Machine-learning estimates, not calculations

compound; functional; work of separation W_sep [J/m^2]
Sr2TiO4(001) deposited on CaGe2O5(010); surrogate r2SCAN+rVV10; 0.6